# Estimates from a network trained on simulations for possibly hypothetical materials (not calculations)

Crystal; Symmetry; Functional; Conduction-band effective mass [m₀]
Na6VO5Br; F-43m, no. 216; ML-r²SCAN, without spin-orbit coupling, over all directions; 7
Cs3Ca4Ta4CuS16; P21/m, no. 11; ML-r²SCAN+rVV10; 2.3
YRh4Au3O12; Im-3; ML-r²SCAN+U; 1.8
Na4Ba3SrTi4Ta4O24; Cm, no. 8; ML-r²SCAN+rVV10; 0.7
InSiTe3; P63/mcm, no. 193; ML-r²SCAN+rVV10; 0.3
BaCu(TiO3)2; P-1, no. 2; ML-r2SCAN; 12
La2ThSe5; Pnma, no. 62; ML-r²SCAN+rVV10; 0.8
Ge13H24BrNO; P-1, no. 2; ML-r²SCAN+rVV10; 1.4